At the ML-DFT-r2SCAN level, Sr3C4Te in C2/m shows a static permittivity of 11.7.